Surrogate-model predictions

With estimated r²SCAN+rVV10, we obtain for Fm-3m Co2MnGe(110) on Pm-3m KTaO3(110) (remark: this method failed a lab check: work of separation) a work of separation of 1.45 J/m^2.

Calculations on a film of tetragonal Zr2Ni (110) on hexagonal Pt2Si3 (0001) with estimated r²SCAN+rVV10 yield a work of separation of 4.03 J/m^2.

Calculations on a film of tetragonal ZrH2 (112) on rhombohedral LiRhO2 (0001) with estimated r²SCAN+rVV10 (remark: this method failed a lab check: work of separation) yield a work of separation of 1.62 J/m^2.

Calculations on RuAl (110) on a lithiophosphate-structured Li3PO4 (010) substrate with estimated r²SCAN+rVV10 (remark: this method failed a lab check: a work of adhesion's change between two substrates) yield a work of separation of 0.79 J/m^2.

With estimated r²SCAN+rVV10, we obtain for a film of orthorhombic GeAsSe (001) on aragonite-type NdBO3 (101) a work of separation of 0.35 J/m^2.

With estimated r²SCAN+rVV10, we obtain for Ag (001) on a SiC (10−10) (4H type) substrate (remark: this method failed its lab check) a work of separation of 2.12 J/m^2.

With estimated r²SCAN+rVV10, we obtain for a film of bcc Mo (100) on orthorhombic Ti3B4 (001) a work of separation of 6.46 J/m^2.

Calculations on a film of hexagonal Y5Ge3 (0001) on orthorhombic YSi (010) with estimated r²SCAN+rVV10 yield a work of separation of 1.85 J/m^2.